Neural-network predictions for real and hypothetical materials (not calculations)

* GaYTeO6 (space group C2): ML-HSE06 estimated least direct gap 5.00 eV
* PrP3O9·5H2O (space group P-1): ML-r2SCAN with spin–orbit coupling valence spin splitting 0.00 meV
* K14Fe4S13 (potassium iron sulfide) (space group P21/c): ML-r2SCAN+U electron density of states mass 14.5 m_e
* Mg-Rh-Pa-Ir compound MgRhPaIr (space group F-43m): ML-r²SCAN interband ε2 (1 eV) 32.8
* Sr2Pd2Cu (space group Immm): ML-r²SCAN states at Fermi level with spin-orbit coupling 0.331 per eV per atom
* ordered Na0.875K0.125F (space group Ima2): ML-HSE06 estimated band gap with spin-orbit coupling 8.19 eV
* KCaAs (potassium calcium arsenide) (space group F-43m): ML-r2SCAN+rVV10 cohesive energy 3.01 eV/atom
* Ca-Ni-Al-Sn compound Ca2Ni4Al3Sn (space group P-4m2): ML-r²SCAN rms Fermi velocity 4.82 ×10⁵ m/s
* Be3Zn3In4S12 (beryllium zinc indium sulfide) (space group P212121): ML-HSE06 estimated least direct gap with spin-orbit coupling 2.80 eV
* CdGa4P4S (space group R3m): ML-r2SCAN shifted to the HSE06 gap birefringence at 589 nm 0.043
* PtHfCS (space group P-3m1): ML-r²SCAN absorption of a small sphere in water (700 to 1350 nm) 8.12 μm²/μm³
* Mg5Ge (magnesium germanide) (space group Cmmm): ML-r²SCAN reflectance (550 nm) 76.9 %
* Ca3Be2TiGe2As6O20 (space group P-3c1): ML-r2SCAN with spin–orbit coupling r2SCAN gap with the coupling 2.90 eV
* Ta-V-Ga compound Ta2V3Ga (space group R-3m): ML-r²SCAN lowest plasma frequency 3.49 eV
* Mg4Fe7B24W (space group Cmmm): ML-r²SCAN reflectance (633 nm) 47.1 %
* Li3Lu5PbO11 (lithium lutetium lead oxide) (space group Pmc21): ML-r2SCAN shifted to the HSE06 gap Abbe number 26.9
* K2Dy2Te3S (space group P1): ML-r²SCAN distance to the next conduction band 0.33 eV
* Al2VCo2O8 (aluminum vanadium cobalt oxide) (space group Pmn21): ML-PBEsol+U largest clamped film e31f 0.46 C/m²
* RaCa2V2O8 (radium calcium vanadium oxide) (space group R-3): ML-HSE06 electronic polarisability 20.0 Å³ per formula unit
* Pr-Hg compound PrHg4 (space group Imma), (011)-oriented surface: ML-r²SCAN tensile surface stress averaged over directions 0.63 N/m
* Cd2YCu2NbO8 (space group P4/mmm): ML-r²SCAN elastic constant (C13) 93 GPa
* Sr2ZnAl3 (space group P63/mmc): ML-r²SCAN rms Fermi velocity 5.58 ×10⁵ m/s
* Bi2TeS2 (space group P321): ML-r²SCAN electron polaron binding 14 meV
* Ti-Cr-Pd-Pt compound Ti3Cr2Pd13Pt2 (space group P4/mmm): ML-r²SCAN lowest plasmon 9.2 eV
* Sr2InP (strontium indium phosphide) (space group Cmcm): ML-r²SCAN interband ε2 (1.5 eV) 8.3
* Tl2TcI2Cl4 (space group C2/m): ML-r2SCAN+rVV10 shifted to the HSE06 gap birefringence at 589 nm 0.229
* Na2SrLiBiBr8 (space group R3): ML-r2SCAN shifted to the HSE06 gap with spin–orbit coupling birefringence at 589 nm 0.0129
* CaIn2I8 (calcium indium iodide) (space group C2/m): ML-r2SCAN+rVV10 shifted to the HSE06 gap direct absorption at 589 nm 0.0 per μm
* Ta2Mg2C (tantalum magnesium carbide) (space group R-3m): ML-r²SCAN least unscreened plasma energy over polarisations 2.64 eV
* Sc-Zn-Ru compound ScZn3Ru (space group Cmme): ML-r²SCAN width of hyperbolic range 0.000 eV
* CuNiCoFeO4 (space group P21/c): ML-r2SCAN+U and HSE06 highest polar longitudinal frequency 695 cm-1
* Li7Ta2Ti8W7O35 (space group Cc): ML-r2SCAN+U shifted to the HSE06 gap estimated onset above band gap 0.131 eV